β-Al0.5In0.5GaO3/β-AlGaO3 on β-In0.25Ga1.75O3(010)
functional: an ML model of a dielectric-dependent hybrid with spin–orbit coupling
remark: this method failed a lab check
band offset VBM(β-Al0.5In0.5GaO3) − VBM(β-AlGaO3): 0.2 eV

calcium hafnate/strontium stannate heterojunction grown on PbSnO3(001)
functional: an ML model of a dielectric-dependent hybrid with spin–orbit coupling
remark: this method failed a lab check
band offset VBM(CaHfO3) − VBM(SrSnO3): 0.2 eV

β-AlGaO3/β-(AlxGa1−x)2O3 (x = 0.375) heterojunction grown on β-Al0.25In0.25Ga1.5O3(010)
functional: an ML model of a dielectric-dependent hybrid with spin–orbit coupling
remark: this method failed a lab check
band offset VBM(β-AlGaO3) − VBM(β-Al0.75Ga1.25O3): 0.0 eV

KNbO3/KTa0.5Nb0.5O3 on K0.5Na0.5NbO3(001)
functional: an ML model of a dielectric-dependent hybrid with spin–orbit coupling
remark: this method failed a lab check
band offset VBM(KNbO3) − VBM(KTa0.5Nb0.5O3): 0.1 eV